Estimates from a network trained on simulations for known or invented materials (not calculations).

## silicon aluminum oxynitride glass (Al/(Si+Al) = 0.45, N/(N+O) = 0.49)
ML-r²SCAN results
remark: a learned potential made the glass
DC dielectric constant: 8.1

## RuSrP (Pnma, no. 62), (0 0 1)-oriented surface
ML-r²SCAN results
surface energy σ: 0.63 J/m^2

## La6Sn2C (Fm-3m)
ML-r²SCAN results
formation enthalpy: -0.58 eV per atom

## InGaAs (In content 50%)/InAlP (In content 87.5%) heterojunction (substrate: In₀.₁₂₅Al₀.₈₇₅As(001))
ML-HSE06 + spin-orbit coupling results
remark: this method failed a lab check
conduction-band edge of the second layer above that of the first layer: 0.40 eV

## amorphous Si51B25In24 oxide
ML-r²SCAN results
remark: a learned potential made the glass
DC dielectric constant: 6.05

## NiAl(110) on TiO2(110) (rutile structure)
ML-r2SCAN+rVV10 with HSE06 band edges results
Ec − EF at the interface: 0.35 eV

## Y3IrO6 (R-3), La on Y's site
ML-r2SCAN with HSE06 band edges results
remark: further charges may be stable
acceptor ionization energy (0/-): 2.56 eV

## NiGa on Si(110), with segregated Se
ML-r2SCAN with HSE06 band edges results
remark: this method failed a lab check
Ec − EF at the interface: 0.35 eV

## MoSi₂(110)–MoSSe monolayer (Se side down) interface
ML-r2SCAN+rVV10 results
work per unit area to rigidly separate the interface: 0.77 J/m^2

## GaSb/InAlSb (In content 56.25%) heterojunction (substrate: Zn₀.₁₂₅Cd₀.₈₇₅Te(001))
ML-HSE06 + spin-orbit coupling results
remark: this method failed a lab check
conduction-band edge of the second layer above that of the first layer: 0.43 eV

## rhombohedral SrSn₂As₂(0001) on an orthorhombic BeSiN₂(010) substrate
ML-r2SCAN+rVV10 with HSE06 band edges results
remark: this method failed a lab check
Ec − EF at the interface: 3.44 eV

## GaSb (F-43m), Fe on Ga's site
ML-DD-RSH-CAM results
remark: further charges may be stable
acceptor ionization energy (0/-): 0.14 eV